Machine-learning estimates, not calculations

ML-r²SCAN+rVV10 gives L12 Ni₃Si(100)/hexagonal InN(10-10) (remark: this method failed a lab check: work of separation) a work of separation (WoS) of 2.9 J m⁻².
ML-r²SCAN+rVV10 gives F-43m GaP(110) on P63mc PbI2(0001) a work of separation (WoS) of 0.2 J m⁻².